Calculated results with some random noise added

crystal, symmetry, system, method, remark, result
monoclinic ZrO2, -, "interstitial Au (Au_i) diffusion, q=-1", approximate HSE06 hybrid DFT, The r2SCAN search in 96 sites also met a path whose top is at only about 1.3 eV, (1 0 0) in-plane migration barrier 1.68 eV
TiO2, I41/amd, "In migration by the interstitial mechanism, anatase, charge +3", approximate r2SCAN meta-GGA, -, barrier to long-range migration in three dimensions 0.81 eV
ZnTe, F-43m, "Se migration by the vacancy mechanism, zinc-blende, on Te's site, paired with a vacancy of Te, charge 0", approximate r2SCAN meta-GGA, -, barrier to long-range migration in three dimensions 1.86 eV
hexagonal La2O3, -, "interstitial Zr (Zr_i) diffusion, q=+2, unpaired electrons: 2", approximate r2SCAN meta-GGA, -, (0 0 1) in-plane migration barrier 1.94 eV
β-Ga2O3, -, "interstitial H (H_i) diffusion, q=+1", approximate HSE06 hybrid DFT, -, barrier to migration in the [0 1 0] direction 0.24 eV
zinc blende InP, -, "interstitial Sn (Sn_i) diffusion, q=+2", approximate r2SCAN meta-GGA, -, barrier to long-range migration in three dimensions 0.85 eV
zinc blende BAs, -, "interstitial Ni (Ni_i) diffusion, q=0", approximate r2SCAN meta-GGA, -, barrier to long-range migration in three dimensions 1.83 eV
fcc Rh, -, V_Rh-mediated Ru_Rh diffusion, approximate r2SCAN meta-GGA, -, barrier to long-range migration in three dimensions 2.3 eV
corundum Al2O3, -, "interstitial Ni (Ni_i) diffusion, q=0", approximate HSE06 hybrid DFT, -, barrier to long-range migration in three dimensions 1.81 eV
garnet Y3Al5O12, -, "interstitial Cu (Cu_i) diffusion, q=+2, unpaired electrons: 1", approximate HSE06 hybrid DFT, -, barrier to migration in the [1 -1 -1] direction 0.15 eV
hcp Ti, -, V_Ti-mediated Pd_Ti diffusion, approximate r2SCAN meta-GGA, -, (0 0 1) in-plane migration barrier 1.05 eV
wurtzite BeO, -, "interstitial Ag (Ag_i) diffusion, q=+1", approximate HSE06 hybrid DFT, "In r2SCAN a form with the displaced host atom further from the guest, or the host further rearranged, lies up to 0.2 eV below the lowest compact form", (0 0 1) in-plane migration barrier 0.73 eV
ordered zinc blende SiGe, -, "interstitial Ga (Ga_i) diffusion, q=+1", approximate r2SCAN meta-GGA, -, barrier to long-range migration in three dimensions 1.9 eV
α-quartz GeO2, -, "V_O-mediated C_O diffusion, q=0, unpaired electrons: 2", approximate HSE06 hybrid DFT, -, barrier to long-range migration in three dimensions 2.49 eV
tetragonal SrTiO3, -, "V_O-mediated C_O diffusion, q=0", approximate HSE06 hybrid DFT, -, barrier to long-range migration in three dimensions 2.35 eV
zinc blende ZnSe, -, "interstitial B (B_i) diffusion, q=+1", approximate HSE06 hybrid DFT, -, barrier to long-range migration in three dimensions 0.64 eV